P-6m2 WN(10-10) on P63/mmc GaSe(0001) | ML-r2SCAN+rVV10 with HSE06 band edges (remark: this method failed a lab check) | electron injection barrier: 1.34 eV
PdGe(011) contact on Sr2Ta2O7(010), lattice match 2 | ML-r2SCAN+rVV10 with HSE06 band edges (remark: this method failed a lab check) | electron injection barrier: 0.39 eV
PdHg(101) contact on monoclinic BiVO4(010) | ML-r2SCAN+rVV10 with HSE06 band edges (remark: this method failed a lab check) | electron injection barrier: 0.39 eV
bcc W(110) contact on Ca2Ge(011) | ML-r2SCAN+rVV10 with HSE06 band edges (remark: this method failed a lab check) | electron injection barrier: 0.36 eV
MgAg(110) contact on InGaP2(100) [zincblende (110)] | ML-r2SCAN+rVV10 with HSE06 band edges (remark: this method failed a lab check) | electron injection barrier: 0.85 eV
Cu(111) contact on Sr3Sn2O7(001), lattice match 2 | ML-r2SCAN+rVV10 with HSE06 band edges (remark: this method failed a lab check) | electron injection barrier: 0.88 eV
TiC(100) contact on HfSiO4(100), lattice match 4 | ML-r2SCAN+rVV10 with HSE06 band edges (remark: this method failed a lab check) | electron injection barrier: 3.01 eV
Fm-3m LaS(100) on P-4m2 Sn3In(210) [diamond structure (310)] | ML-r2SCAN+rVV10 with HSE06 band edges (remark: this method failed a lab check) | electron injection barrier: 0.16 eV
Ti3AlC(100) contact on GeF2(101) | ML-r2SCAN+rVV10 with HSE06 band edges (remark: this method failed a lab check) | electron injection barrier: 2.17 eV
PrHg(100) contact on KMgF3(110), lattice match 2 | ML-r2SCAN+rVV10 with HSE06 band edges (remark: this method failed a lab check; 4f levels left out) | electron injection barrier: 1.82 eV
Cr2AlC(10-10) contact on MnO(100) | ML-r2SCAN+rVV10 with HSE06 band edges (remark: this method failed a lab check) | electron injection barrier: 1.18 eV
Co2FeAl(110) contact on Li3P(0001) | ML-r2SCAN+rVV10 with HSE06 band edges (remark: this method failed a lab check) | electron injection barrier: 0.01 eV
NbAs2(20-1) contact on Ta2O5(100) | ML-r2SCAN+rVV10 with HSE06 band edges (remark: this method failed a lab check) | electron injection barrier: 0.77 eV
LiGa(110) contact on Lu2O3(100) | ML-r2SCAN+rVV10 with HSE06 band edges (remark: this method failed a lab check) | electron injection barrier: 1.76 eV
R-3m PtCoO2(0001) on I4/mmm Ba3In2O6(001) | ML-r2SCAN+rVV10 with HSE06 band edges (remark: this method failed a lab check) | electron injection barrier: -0.10 eV
HfN(100) contact on MgRh2O4(100) | ML-r2SCAN+rVV10 with HSE06 band edges (remark: this method failed a lab check) | electron injection barrier: 1.72 eV